Surrogate-model predictions

estimated HSE06 run on cuprite Cu2O, Fe interstitial beside Hf on the Cu site finished: binding energy associated with Hf_Cu(+1) + Fe_i(+1) → Hf_Cu–Fe_i(+2) = -0.3 eV
ML-HSE06 run on monoclinic ZrO2 [P21/c], complex of substitutional Ba on the Zr sublattice and Sr at a Zr site finished: E_B (neutral) = 1.54 eV
ML-estimated HSE06 run on α-quartz SiO2, K atom at an interstitial site paired with an extra, interstitial Li atom finished: energy lowering upon pairing, K_i(-1) + Li_i(+1) → K_i–Li_i(0) = 2.09 eV
estimated HSE06 run on wurtzite AlN, Ti_Al substitutional defect next to W at a site normally held by Al finished: binding energy (positive if they attract) (Ti_Al(0) + W_Al(0) → Ti_Al–W_Al(0)) = 0.62 eV
ML-estimated HSE06 run on monoclinic HfO2 [P21/c], nearest-neighbor pair of oxygen in place of one hafnium atom and indium substituting for hafnium finished: charge-neutral pair binding energy = 1.32 eV
ML-estimated HSE06 run on SiGe, ordered as zinc blende (the real alloy is random), V_Si-C_i pair finished: binding energy (positive if they attract) (v_Si(0) + C_i(+1) → v_Si–C_i(+1)) = 2.42 eV
ML-estimated HSE run on silicon, pair made of vanadium in an interstitial position and H in an interstitial position finished: pair binding energy (p-type limit, EF = Ev, isolated defects minus complex) = 0.48 eV
ML-HSE06 run on beta-Si3N4, Ba on the Si site next to a H_i interstitial finished: equilibrium binding energy at the conduction band's bottom = -0.64 eV
ML-estimated HSE06 run on cubic Sc2O3 [Ia-3], vacant Sc site immediately neighbouring an extra Na atom between lattice sites finished: binding energy of the complex formed via v_Sc(-3) + Na_i(+1) → v_Sc–Na_i(-2) = 2.43 eV
ML-HSE06 run on beta-Ga2O3, Cl-on-O substitution directly beside one B atom in place of a host Ga atom finished: binding energy with pair and constituents neutral = 0.84 eV
surrogate HSE06 run on cubic BAs [F-43m], vacancy on the As site beside As in place of one B atom finished: binding energy at E_F = mid-gap = 3.11 eV
ML-HSE06 run on zinc-blende ZnS, interstitial Fe next to the Ga-on-Zn substitution finished: association energy for Ga_Zn(+1) + Fe_i(+1) → Ga_Zn–Fe_i(+2) = -0.41 eV
ML-predicted HSE06 run on bulk hexagonal BN, complex of substitutional hafnium on the boron sublattice and an iron interstitial finished: complex binding energy, Hf_B(0) + Fe_i(0) → Hf_B–Fe_i(0) = 1.63 eV
ML-HSE06 run on bulk 2H-MoS2, first-neighbour pair formed by N substituting for S and substitutional Ca on the Mo site finished: binding energy for E_F pinned at the valence band's top = 0.9 eV
surrogate HSE06 run on zinc-blende ZnSe [F-43m], 1NN complex of an interstitial Fe atom with a single Ge atom replacing Zn finished: binding energy (positive if they attract) (Ge_Zn(0) + Fe_i(+1) → Ge_Zn–Fe_i(+1)) = 0.45 eV
ML-HSE06 run on zinc-blende GaSb [F-43m], O occupying one Sb site directly beside a single Co interstitial finished: binding energy (positive if they attract) (Fermi level at the conduction band's bottom) = 0.86 eV
estimated HSE06 run on 4H-SiC, interstitial Co beside substitutional F on the Si sublattice finished: pair binding energy for a Fermi level at the valence band's top = -0.6 eV
surrogate HSE06 run on zinc-blende GaAs [F-43m], Li_Ga-S_As complex finished: binding energy of the neutral pair = 2.21 eV
ML-HSE06 run on 2H-WSe2 [P63/mmc], S_Se-Ti_W pair finished: binding energy for S_Se(0) + Ti_W(-2) → S_Se–Ti_W(-2) = 0.07 eV
ML-HSE06 run on α-GaN, As on Ga's site next to Sn on Ga's site finished: binding energy of the pair in charge state +1 = 0.2 eV
ML-estimated HSE06 run on cubic In2O3, Sr at an In site beside K substituting for In finished: association energy for K_In(-2) + Sr_In(-1) → K_In–Sr_In(-3) = -0.68 eV
ML-predicted HSE06 run on alpha-SnO [P4/nmm], nearest-neighbor pair of titanium in place of one tin atom and a B_Sn substitution finished: binding energy associated with B_Sn(0) + Ti_Sn(0) → B_Sn–Ti_Sn(0) = 0.04 eV
ML-estimated HSE06 run on wurtzite ZnO [P63mc], Re on Zn's site next to interstitial F finished: binding energy (positive if they attract) (Fermi level at mid-gap) = 1.49 eV
surrogate HSE06 run on wurtzite BeO, nearest-neighbour configuration of one Cd atom in place of a host Be atom and one Li atom in place of a host Be atom finished: fixed-charge binding energy for Cd_Be(-2) + Li_Be(-1) → Cd_Be–Li_Be(-3) = -0.86 eV